formula  space group  system  functional  result
Ca3Si2PbO8  C2/m  temperature: 300 K  ML-DFT-r2SCAN  isotopically pure lattice thermal conductivity 1.72 W/(m K)
AgZn2LaTe4  I-42m  -  ML-r²SCAN+rVV10  mean lattice thermal conductivity with one isotope of each element at 300 K by the Boltzmann equation in r2SCAN 0.97 W/(m K)
Rb2Li2ZrSe2S2  R3c  -  ML-r²SCAN+rVV10  mean lattice thermal conductivity with one isotope of each element at 300 K by the Boltzmann equation in r2SCAN 0.95 W/(m K)
PbGe3Te4  R3m  -  ML-r²SCAN+rVV10  mean lattice thermal conductivity with one isotope of each element at 300 K by the Boltzmann equation in r2SCAN 1.36 W/(m K)
SrMgO2  I-4  at 300 K  ML-DFT-r2SCAN  isotopically pure lattice thermal conductivity 3.5 W/(m K)
Li2ZnIn2S5  Cm  -  ML-DFT-r2SCAN  mean lattice thermal conductivity with one isotope of each element at 300 K by the Boltzmann equation in r2SCAN 8.0 W/(m K)
MgCuTe2IBr2  C2/c  -  ML-r²SCAN+rVV10  mean lattice thermal conductivity with one isotope of each element at 300 K by the Boltzmann equation in r2SCAN 0.99 W/(m K)
SnGe12Pb2Se3S12  P21  -  ML-r²SCAN+rVV10  mean lattice thermal conductivity with one isotope of each element at 300 K by the Boltzmann equation in r2SCAN 1.16 W/(m K)
RbGaS2  C2/c  -  ML-DFT-r2SCAN  mean lattice thermal conductivity with one isotope of each element at 300 K by the Boltzmann equation in r2SCAN 1.50 W/(m K)
Sr2ThO4  I41/acd  temperature: 300 K  ML-DFT-r2SCAN  isotopically pure lattice thermal conductivity 3.04 W/(m K)
Rb2AgTaSe4  Fddd  -  ML-r²SCAN+rVV10  mean lattice thermal conductivity with one isotope of each element at 300 K by the Boltzmann equation in r2SCAN 0.42 W/(m K)
Mg2CdTe3  I-4m2  temperature: 300  ML-DFT-r2SCAN  mean lattice thermal conductivity with one isotope of each element at 300 K by the Boltzmann equation in r2SCAN 5.8 W/(m K)
Rb4PtSi2O7  P-1  at 300 K  ML-DFT-r2SCAN  isotopically pure lattice thermal conductivity 1.21 W/(m K)
Cu2Pt3O8  C2/m  temperature: 300 K  ML-r²SCAN+U  isotopically pure lattice thermal conductivity 18.4 W/(m K)
KSrBiTeO6  P-1  temperature: 300  ML-DFT-r2SCAN  mean lattice thermal conductivity with one isotope of each element at 300 K by the Boltzmann equation in r2SCAN 1.79 W/(m K)
Sr2CaN2  I41  temperature: 300  ML-r²SCAN+rVV10  mean lattice thermal conductivity with one isotope of each element at 300 K by the Boltzmann equation in r2SCAN 2.81 W/(m K)